Estimates for ideal, clean interfaces

With ML-estimated r2SCAN+rVV10, we obtain for the NbGa<sub>3</sub>(112)/In<sub>6</sub>S<sub>7</sub>(001) interface (remark: this method failed a lab check: work of separation) a work of separation of 1.04 J/m².
Calculations on the Nb<sub>4</sub>O<sub>5</sub>(100)/Nb<sub>3</sub>Se<sub>4</sub>(10-10) interface with ML-estimated r2SCAN+rVV10 yield a work of separation of 2.48 J/m².
Calculations on the Ru(10-10)/BaAg<sub>2</sub>(121) interface with ML-estimated r2SCAN+rVV10 yield a work of separation of 2.53 J/m².
With ML-estimated r2SCAN+rVV10, we obtain for Pmmn Ag3Sn(021) on Fm-3m Cu(100) a work of separation of 2.35 J/m².
With ML-estimated r2SCAN+rVV10, we obtain for the Mo(110)/As<sub>2</sub>Se<sub>3</sub>(010) interface (remark: this method failed a lab check: work of separation) a work of separation of 2.5 J/m².
With ML-estimated r2SCAN+rVV10, we obtain for the Nb(110)/Mo<sub>2</sub>N(001) (anti-anatase structure) interface (remark: this method has passed no lab check, and failed one on pairs that react) a work of separation of 4.13 J/m².
Calculations on F-43m BN(110) on Cmcm MgTi2O5(001) with ML-estimated r2SCAN+rVV10 yield a work of separation of 1.92 J/m².
Calculations on the FeCo(110)/WSi<sub>2</sub>(110) interface with ML-estimated r2SCAN+rVV10 yield a work of separation of 4.48 J/m².
With ML-estimated r2SCAN+rVV10, we obtain for the V(100)/BaSb<sub>2</sub>O<sub>6</sub>(11-20) interface (remark: this method failed a lab check: work of separation) a work of separation of 3.94 J/m².
Calculations on the Re(0001)/ZrSi<sub>2</sub>(021) interface with ML-estimated r2SCAN+rVV10 yield a work of separation of 4.32 J/m².
With ML-estimated r2SCAN+rVV10, we obtain for the Mo<sub>5</sub>Si<sub>3</sub>(110)/Ta<sub>2</sub>Se(001) interface a work of separation of 1.18 J/m².
Calculations on the body-centered cubic W(110)/MgB<sub>2</sub>(10-10) interface with ML-estimated r2SCAN+rVV10 yield a work of separation of 5.33 J/m².
With ML-estimated r2SCAN+rVV10, we obtain for the Y<sub>5</sub>Ge<sub>3</sub>(0001)/CaAgAs(10-10) interface (remark: this method failed a lab check: work of separation) a work of separation of 2.24 J/m².
With ML-estimated r2SCAN+rVV10, we obtain for the ScAl<sub>3</sub>(100)/AgAlS<sub>2</sub>(101) interface (remark: this method failed a lab check: work of separation) a work of separation of 1.55 J/m².
With ML-estimated r2SCAN+rVV10, we obtain for the CuAu(001)/RbHoO<sub>2</sub>(0001) interface (remark: this method failed a lab check: work of separation) a work of separation of 0.5 J/m².
With ML-estimated r2SCAN+rVV10, we obtain for the β-Co(111)/Ti<sub>5</sub>Si<sub>3</sub>(10-11) interface a work of separation of 4.09 J/m².